Approximate values from a learned model for materials that may not exist (not first-principles results):

ML-HSE06 run on monoclinic MgSiP₄O₁₂ [C2/c] finished: high-frequency dielectric constant ε_∞ = 2.40